# Learned estimates of DFT results for known or invented materials

Ti2C (dititanium carbide) in P-31m
functional: ML-DFT (r2SCAN)
Θ_D: 626 K

AgPdNbO4 in Pmna
functional: ML-DFT (r2SCAN)
Θ_D: 287 K